Estimates for ideal, clean interfaces

surrogate r²SCAN+rVV10 gives rhombohedral PdCoO2 (01-15) on top of hexagonal Cr2AlC (0001) an interfacial work of separation of 3.94 J/m². surrogate r²SCAN+rVV10 gives cubic Pd (100) on top of orthorhombic NaMgF3 (101) (remark: this method failed a lab check: work of separation) an interfacial work of separation of 0.67 J/m². surrogate r²SCAN+rVV10 gives trigonal Ti2O (01-11) on top of rhombohedral HgIn (11-20) an interfacial work of separation of 1.99 J/m². surrogate r²SCAN+rVV10 predicts that monoclinic ZrTe3 (10-1) on top of monoclinic Ga2Se3 (010) (remark: this method failed a lab check: work of separation) has an interfacial work of separation of 0.55 J/m². surrogate r²SCAN+rVV10 predicts that Fm-3m Au(110) on Fm-3m LiI(111) (remark: this method failed a lab check: work of separation) has an interfacial work of separation of 0.71 J/m². surrogate r²SCAN+rVV10 predicts that cubic PtIn2 (110) on top of cubic KTaO3 (110) (remark: this method failed a lab check: work of separation) has an interfacial work of separation of 0.83 J/m². surrogate r²SCAN+rVV10 gives rhombohedral HgIn (01-12) on top of tetragonal TeO2 (100) (remark: this method failed a lab check: work of separation) an interfacial work of separation of 0.79 J/m². surrogate r²SCAN+rVV10 predicts that orthorhombic Nb2C (100) on top of HfO2 (110) (Pca21) (remark: this method failed a lab check: work of separation) has an interfacial work of separation of 3.38 J/m². surrogate r²SCAN+rVV10 predicts that Al3Sc(111) on Si-ended CoSi(111) (FeSi structure) (remark: this method has passed no lab check, and failed one on pairs that react) has an interfacial work of separation of 3.27 J/m². surrogate r²SCAN+rVV10 predicts that tetragonal BaTe2 (112) on top of rhombohedral NaYS2 (0001) has an interfacial work of separation of 0.55 J/m². surrogate r²SCAN+rVV10 gives cubic InTe (111) on top of hexagonal Cd (0001) an interfacial work of separation of 0.77 J/m². surrogate r²SCAN+rVV10 gives tetragonal Co2B (101) on top of tetragonal Zr5Te4 (100) an interfacial work of separation of 2.36 J/m².